trigonal La4Th6GaGePd8 (P3m1, No. 156) / ML-DFT (r2SCAN) / ε_2 at 1.25 eV excluding the intraband (Drude) term 33.0
HfTa2Ga2Fe9W4 (I4mm) / ML-DFT (r2SCAN) / luminous transmittance T_lum for a 10 nm thin film 18.0 %
tetragonal CuAuBi (P4/nmm, No. 129) / ML-DFT (r2SCAN) / root-mean-square Fermi velocity 10.1 ×10⁵ m/s
monoclinic Al16Fe8Re3Ir6 (Cm, No. 8) / ML-DFT (r2SCAN) / C12 118 GPa
tetragonal Ba2PtGa3In4 (P-4m2, No. 115) / ML-DFT (r2SCAN) / B 53 GPa
Ca4AlZnSb6Pt8 (P21/m) / ML-DFT (r2SCAN) / E_form (SOC) -0.81 eV/atom
tetragonal Ti2NaPd (P4/mmm, No. 123) / ML-DFT (r2SCAN) / ε_2 at 1.25 eV excluding the intraband (Drude) term 27.9
trigonal Na4Li4Ce4Te9Se3 (P-31c, No. 163) / ML-r²SCAN+rVV10 shifted to the HSE06 gap / static electronic birefringence 0.260